Learned estimates of DFT results for possibly hypothetical materials (not first-principles results)

* Ca7Mn2Al2Sb4P4 (P-1, #2): ML-r²SCAN bulk modulus 49 GPa